Estimates for ideal, clean interfaces

- KF (100) (Fm$\bar{3}$m) with a K (100) (Im$\bar{3}$m) overlayer: estimated r2SCAN+rVV10 (remark: this method failed a lab check: work of separation) interface separation energy 0.2 J/m^2
- RbO (011) (Immm) with a Rb$_{2}$O (111) (Fm$\bar{3}$m) overlayer: estimated r2SCAN+rVV10 interface separation energy 0.2 J/m^2